Estimates from a network trained on simulations for real and hypothetical materials.

## Mg2TeS (space group I-42d), S on Mg's site
ML-r2SCAN+rVV10 with HSE06 band edges results
remark: further charges may be stable
transition level above valence band (0/-1): 1.83 eV

## InSb3O6 (space group P2_1, No. 4), substitutional aluminum on the antimony site (AlSb)
ML-r2SCAN with HSE06 band edges results
remark: further charges may be stable
transition level above valence band (0/-1): 2.73 eV

## mercury rhodium selenide HgRh2Se4 (space group Fd-3m, No. 227), antisite rhodium on the mercury sublattice (RhHg)
ML-r2SCAN with HSE06 band edges results
remark: further charges may be stable
transition level above valence band (0/-1): 0.72 eV

## silver copper sulfide (space group Pnma, No. 62), substitutional fluorine on the sulfur site (FS)
ML-r2SCAN with HSE06 band edges results
remark: further charges may be stable
transition level above valence band (0/-1): 0.80 eV